All values below are estimates from a machine-learned model of what the named method would give, not calculations or measurements. Some random noise has been added.

The segregation energy (energy change on moving the dopant from inside the semiconductor to its most stable interface site) for the Se_Si substitutional defect at an interface site in the LaRh<sub>3</sub>/Si(111) stack (remark: an idealized interface), according to surrogate r2SCAN, is about -2.0 eV.
We consider the LaZn<sub>5</sub>/Ge(100) interface with an extra Ta atom between lattice sites (remark: an idealized interface), for which the surrogate r2SCAN bulk-to-interface transfer energy (dopant energy at the best interface site minus that in the semiconductor) is -2.66 eV.
For the Ta_i defect at the Si(100) face beneath a layer of ScPd<sub>2</sub>Ga (relaxed from COD 1523491) (remark: an idealized interface), the segregation energy (final minus initial energy as the dopant leaves the semiconductor interior for the best interface site) expected from surrogate r2SCAN is -1.8 eV.
In this work, the minimum segregation energy (interface minus semiconductor interior, at the most favourable site) for Fe<sub>3</sub>Si on Si(111) with the Mn interstitial at the interface (remark: an idealized interface) at the surrogate r2SCAN level is about -2.6 eV.
Question: For substitutional Al on the Si site where ZrSi<sub>2</sub> meets Si(110) (remark: an idealized interface), what is the segregation energy per dopant atom in surrogate r2SCAN? Answer: -1.1 eV.
Surrogate r2SCAN puts the dopant segregation energy for Ge at a site normally held by Si at the VCoSi (relaxed from COD 8102916)/Si(111) interface (remark: an idealized interface) at about 0.3 eV.
The surrogate r2SCAN result for the interface segregation energy of the Hf<sub>5</sub>Ga<sub>3</sub>/Si(100) interface with the P-on-Si substitution (remark: an idealized interface) is -1.5 eV.
For the Na_i defect located at the Si(110)/V<sub>3</sub>Si (A15) boundary (remark: an idealized interface), the surrogate r2SCAN interfacial segregation energy is -1.6 eV.
The predicted interfacial segregation energy for an extra S atom between lattice sites at the interface between a-HfO<sub>2</sub> and Si(100) (remark: an idealized interface; a learned potential made the glass), using surrogate r2SCAN, is about -1.3 eV.
Next is the Cr_i defect where Mo<sub>3</sub>Si meets Si(111) (remark: an idealized interface), where surrogate r2SCAN puts the best-site segregation energy (interface minus semiconductor interior) at -1.4 eV.
Based on surrogate r2SCAN, the segregation energy (minimum dopant energy over interface sites minus its energy within the semiconductor) for an interface between Al and Si(110) containing Sn substituting for Si (remark: an idealized interface) is estimated at -0.6 eV.
In the case of Be occupying one Ge site sitting between the Nb<sub>3</sub>Au<sub>2</sub> film and the Ge(100) surface (remark: an idealized interface), the segregation energy (dopant energy at the best interface site minus that inside the semiconductor) from surrogate r2SCAN is -1.32 eV.
The segregation energy (minimum dopant energy over interface sites minus its energy within the semiconductor) that surrogate r2SCAN assigns to S at an interstitial site at the plane of contact between Yb<sub>3</sub>Si<sub>5</sub> and Ge(100) (remark: an idealized interface) is -2.2 eV.
The entry for an extra Ru atom between lattice sites at the interface of YGa<sub>6</sub> on Ge(100) (remark: an idealized interface) records the surrogate r2SCAN bulk-to-interface segregation energy as -2.16 eV.
With exchange and correlation described by surrogate r2SCAN, the segregation energy per dopant atom for an interface between a-Zr<sub>0.7</sub>La<sub>0.3</sub>O<sub>1.85</sub> and Si(100) containing substitutional N (remark: an idealized interface; a learned potential made the glass) is -2.2 eV.
With exchange and correlation described by surrogate r2SCAN, the bulk-to-interface transfer energy (dopant energy at the best interface site minus that in the semiconductor) for a substitutional Bi atom at the interface of Ru on SiGe(100) (remark: an idealized interface) is -0.02 eV.
